## Ti₄SiPt₃O₄F₂₄ [No. 7]
ML-r²SCAN+rVV10 results
formation energy: -2.77 eV per atom

## Pb₂PoTe [No. 40]
ML-r²SCAN+rVV10 results
formation energy: -0.37 eV per atom

## AlPdLaGe₂ [No. 119]
ML-r2SCAN results
formation energy: -0.76 eV per atom

## CuAu₂Si [No. 5]
ML-r²SCAN+rVV10 results
formation energy: 0.00 eV per atom

## Sn₂Co₆B [No. 225]
ML-r2SCAN results
formation energy: 0.09 eV per atom

## Cr2IrPt [Pmmm]
ML-r2SCAN results
formation energy: -0.31 eV per atom

## Au₄BaO₆ [No. 123]
ML-r2SCAN results
formation energy: -0.63 eV per atom

## ZnCr2Te4 [Fd-3m]
ML-r²SCAN+rVV10 results
formation energy: -0.49 eV per atom

## BaAg5Al [P-3m1]
ML-r2SCAN results
formation energy: -0.12 eV per atom

## Au₂Ba₂Sb [No. 12]
ML-r²SCAN+rVV10 results
formation energy: -0.91 eV per atom

## SrH₂O [No. 11]
ML-r2SCAN results
formation energy: -1.52 eV per atom

## W₆Ir₂Zn₃V₃Y₆ [No. 12]
ML-r2SCAN results
formation energy: -0.22 eV per atom

## TlRbH₄ [No. 143]
ML-r²SCAN+rVV10 results
formation energy: -0.07 eV per atom

## PdTlTa₃Sc₃Ce₃ [No. 38]
ML-r2SCAN results
formation energy: -0.14 eV per atom

## VW4O12 [Fmmm]
ML-r²SCAN+U results
formation energy: -2.18 eV per atom

## W₂Ir₄Nd₄SrO₂₀ [No. 148]
ML-r2SCAN results
formation energy: -2.35 eV per atom